Estimates, from a fitted model

For each compound: ML-estimated bulk modulus [GPa]; ML-estimated thermal conductivity λ [W/mK]; ML-estimated indentation hardness [GPa]; ML-estimated melting point [K]
IrO3: 129 29 10.6 1229
Ir11Sb8: 185 10 7.5 1627
NbS3Se2Tb2: 79 1.4 3.29 1739
BaCl3Fe: 34.9 1.0 1.25 977
Dy2O7SrTm2: 142 1.7 8.2 2425
Ba0.97Sr0.03N2: 54 1.9 3.08 1251
GeN: 84 51 6.3 1425
Pd3Se4Zn: 94 3.5 2.69 1161
Bi4Fe6GdHo12P12: 93 2.2 4.77 1692
tetragonal BaF12V2 (P-4m2): 20.8 1.3 2.15 534
GeMnS3: 36.1 2.7 2.50 1114
Fe0.05Sc5.95Pb2O: 85 3.1 4.33 1874
B4F3FeO6Rb: 58 2.9 6.3 1055
B24Er4Eu3Ni6: 169 11 18.0 2034
ScY2: 45.8 12 0.59 1630
Ta0.8Zr0.2C0.94: 312 39 20.4 3885
Mg0.94Mn0.06O2H2: 41.7 11 3.30 980
Cu4O8P: 83 5.1 6.5 1173
La6SiRhC4: 80 2.0 5.6 1753
VN0.7416Sc0.1854: 237 21 13.0 2411
Pt2SrTb: 88 26 3.47 1817
monoclinic Cl3NO3PrRb (P21/c): 24.0 0.9 0.79 798
CsBr3 (I4/mcm): 7.4 0.39 0.368 522
GeTi: 135 7.8 8.4 1821